## Al2IrO5 (Cmcm), (100) slab, from the bulk band edges
ML-r2SCAN meta-GGA results
E_vac − E_VBM: 5.22 eV

## SbMo on amorphous HfSiO4
ML-r2SCAN meta-GGA results
remark: a learned potential made the glass; this method failed a lab check
EWF: 4.66 eV

## germanium(111)–strontium monosilicide interface
ML-r2SCAN meta-GGA results
interfacial energy per unit area (γ_int): -0.11 J m⁻²

## Sc4CS2Te (I4/mmm)
ML-r2SCAN meta-GGA results
bulk elastic modulus: 98 GPa

## HgBe5H12 (C2)
ML-DD-RSH-CAM with spin-orbit coupling results
predicted bandgap energy: 5.49 eV

## a-SiO2/a-HfO2 (oxide layer: 75% Pm + 25% Eu)
ML-r2SCAN meta-GGA results
remark: a learned potential made the glass; this method failed a lab check; the HfO2 is largely crystalline
ΔVt: -0.519 V

## ZrTi2O6 (Pnma)
ML-HSE06 hybrid DFT results
static dielectric constant κ: 44.1

## InxGa1−xAs (x = 0.625)/In0.25Al0.75As0.125Sb0.875 heterostructure grown on AlSb(001)
ML-HSE06 + SOC results
remark: this method failed a lab check
ΔEv (In0.625Ga0.375As relative to In0.25Al0.75As0.125Sb0.875): -0.05 eV

## Pd5Sn (P-3m1)
ML-r2SCAN meta-GGA results
bulk elastic modulus: 172 GPa

## strontium zinc oxide (SrZnO2) (Pnma), Ni substitutional on Zn (NiZn)
ML-HSE06 hybrid DFT results
remark: further charges may be stable
charge-state transition level (+/0) referenced to the VBM: 1.04 eV

## 6H-SiC(000-1)–NbIr interface
ML-r2SCAN meta-GGA results
interfacial energy per unit area (γ_int): 1.23 J m⁻²

## Ba2ZnHgS4 (Pmn21)
ML-r2SCAN meta-GGA results
r2SCAN electronic dielectric constant: 5.45

## GeAl3 (Pm-3m)
ML-r²SCAN+rVV10 results
bulk elastic modulus: 85 GPa

## Ni(111) on WO3(−101) (monoclinic tungsten trioxide structure)
ML-r²SCAN+rVV10 results
remark: this method failed a lab check
separation work: 0.85 J m⁻²

## amorphous Ta49Si35Y16 oxynitride with 40% N
ML-r2SCAN meta-GGA results
remark: a learned potential made the glass
ΔEf: -2.23 eV atom⁻¹

## Zr6O11(OH)2 (C2/m)
ML-r2SCAN meta-GGA results
static dielectric constant κ: 16.1